Surrogate-model predictions

At the ML-predicted HSE06 level, the W_Hf-Co_i pair in ferroelectric orthorhombic HfO2 (remark: shallow levels aren't counted) shows a E(+4/+3) − E_VBM of 2.26 eV.
At the estimated HSE06 level, a Nb_Al substitution paired with a Co interstitial in alpha-Al2O3 (R-3c) (remark: shallow levels aren't counted) shows a ε(0/-1) above the valence band maximum of 6.76 eV.
At the surrogate HSE06 level, the Cr_i-Na_i pair in diamond (remark: shallow levels aren't counted) shows a (0/-1) level measured from the valence band maximum of 5.08 eV.
According to ML-HSE06, a chlorine atom occupying a nitrogen site paired with substitutional germanium on the gallium sublattice in wurtzite GaN (remark: shallow levels aren't counted) has a +3/+1 level, VBM-referenced of 2.09 eV.
According to ML-estimated HSE06, the C_Y-Hf_Y pair in bixbyite Y2O3 (remark: shallow levels aren't counted) has a thermodynamic 0/-2 level above the valence band of 4.4 eV.
At the ML-predicted HSE06 level, a nearest-neighbor pair of a manganese interstitial and oxygen substituting for nitrogen in bulk hexagonal BN (remark: shallow levels aren't counted) shows a +3/+2 level, VBM-referenced of 0.69 eV.
At the estimated HSE06 level, a Hf_Ga substitution next to tungsten replacing a gallium atom in monoclinic Ga2O3 (remark: shallow levels aren't counted) shows a transition level above valence band (+3/+2) of 2.03 eV.
At the estimated HSE06 level, Be on Si's site next to Sn on Si's site in 4H-SiC (P63mc) (remark: shallow levels aren't counted) shows a position of the 0/-1 level above the VBM of 0.44 eV.
According to ML-predicted HSE06, a complex of Sn in place of one Zr atom and a missing O atom in monoclinic ZrO2 (P21/c) (remark: shallow levels aren't counted) has a transition level above valence band (+2/0) of 3.06 eV.
At the surrogate HSE06 level, a N atom occupying an O site paired with Zn in place of one Hf atom in HfZrO4 (Pc) (an ordered alloy) (remark: shallow levels aren't counted) shows an energy of the -1/-3 transition above the valence band top of 2.55 eV.
According to ML-HSE06, Na on Al's site next to interstitial N in wurtzite AlN (remark: shallow levels aren't counted) has a transition level above valence band (+1/0) of 1.28 eV.
According to estimated HSE06, N at an O site next to Zn on the Ga site in InGaZnO4 (P2/m) (an ordered alloy) (remark: shallow levels aren't counted) has a +4/+3 thermodynamic level (from VBM) of 0.8 eV.
At the ML-estimated HSE level, a complex of substitutional Ge and an interstitial vanadium atom in elemental silicon (remark: shallow levels aren't counted) shows a trap level E_t − E_v (+/2+) of 0.38 eV.
According to estimated HSE06, Cl on O's site next to P on Be's site in bromellite (BeO) (remark: shallow levels aren't counted) has a transition level above valence band (+2/0) of 5.41 eV.
At the estimated HSE06 level, the Cd_Si-Ga_Si pair in β-Si3N4 (remark: shallow levels aren't counted) shows a E(-2/-3) − E_VBM of 2.53 eV.
At the ML-predicted HSE06 level, Sn at a B site paired with a Na interstitial in cubic BAs (F-43m) (remark: shallow levels aren't counted) shows a transition level above valence band (+2/0) of 1.63 eV.
At the ML-estimated HSE06 level, As on O's site next to As on Si's site in α-quartz SiO2 (remark: shallow levels aren't counted) shows a transition level above valence band (+2/+1) of 1.43 eV.